compound  symmetry  system  method  heat of solution from its element [eV]
Bi  R-3m, rhombohedral  nickel dissolved at low concentration  ML-r2SCAN+rVV10  1.80